Ge₂P₂S₆ [No. 7] by ML-r2SCAN and r2SCAN+rVV10 → ionic permittivity 5.6
hexagonal Sm₂O₃ [No. 164] by ML-r2SCAN meta-GGA → ionic permittivity 15.1
Y2ZrGeSe6 [C2/m] by ML-r2SCAN and r2SCAN+rVV10 → ionic permittivity 24.3
Pt₃Mo₂Mn₄HfO₂₀ [No. 137] by ML-r2SCAN+U and HSE06 → ionic permittivity 12.9
Rh₂ZnSiS₆ [No. 137] by ML-r2SCAN and r2SCAN+rVV10 → ionic permittivity 1.59
Cd3SiGe2SbP5 [C2] by ML-r2SCAN and r2SCAN+rVV10 → ionic permittivity 2.49
Se₂H [No. 4] by ML-r2SCAN and r2SCAN+rVV10 → ionic permittivity 0.93
AlZn₂AgS₄ [No. 121] by ML-r2SCAN meta-GGA → ionic permittivity 2.73
AlVO₅ [No. 8] by ML-r2SCAN+U+rVV10 and HSE06 → ionic permittivity 4.20
ReKO₄ [No. 88] by ML-r2SCAN meta-GGA → ionic permittivity 2.60
Nb2Ir2BSb [I-42d] by ML-r2SCAN meta-GGA → ionic permittivity 10.3
Cs₂PbCuN₆O₁₂ [No. 69] by ML-r2SCAN and HSE06 → ionic permittivity 6.6
RbMgCoF6 [C2/c] by ML-r2SCAN+U and HSE06 → ionic permittivity 3.65
ZnGd₂O₄ [No. 62] by ML-r2SCAN meta-GGA → ionic permittivity 10.4
CoCaO₂ [No. 152] by ML-r2SCAN+U and HSE06 → ionic permittivity 7.7
YKSiS₄ [No. 4] by ML-r2SCAN meta-GGA → ionic permittivity 5.1
Y₂Ge₂O₇ [No. 227] by ML-r2SCAN meta-GGA → ionic permittivity 12.4
LiRbSe [No. 129] by ML-r2SCAN meta-GGA → ionic permittivity 4.23
SrBiO₅As [No. 2] by ML-r2SCAN meta-GGA → ionic permittivity 8.3
Cu2CaO3 [Pmmn] by ML-r2SCAN+U and HSE06 → ionic permittivity 5.9
Sr₃B₂Se₆ [No. 55] by ML-r2SCAN meta-GGA → ionic permittivity 4.9
La₅Ba₅Rb₃K₂Se₁₅ [No. 115] by ML-r2SCAN and r2SCAN+rVV10 → ionic permittivity 7.7
MgDy₄S₇ [No. 8] by ML-r2SCAN and r2SCAN+rVV10 → ionic permittivity 16.0
TiSi2-type Al₂Ru by ML-r2SCAN meta-GGA → ionic permittivity 24.8
KNa₃Te₂ [No. 136] by ML-r2SCAN meta-GGA → ionic permittivity 3.24
GeTe₂ [No. 122] by ML-r2SCAN and r2SCAN+rVV10 → ionic permittivity 2.99
NpN₅Fe [No. 33] by ML-r2SCAN+U and HSE06 → ionic permittivity 7.6
Nb₂PbCa₃O₉ [No. 14] by ML-r2SCAN+U and HSE06 → ionic permittivity 44.8
LiPb2US5 [Cmc21] by ML-r2SCAN and r2SCAN+rVV10 → ionic permittivity 23.0
Zn₂PBr [No. 62] by ML-r2SCAN meta-GGA → ionic permittivity 8.3
Cs2ZnS2 [Ibam] by ML-r2SCAN meta-GGA → ionic permittivity 4.6
BiLiSe₂ [No. 166] by ML-r2SCAN and PBEsol → ionic permittivity 82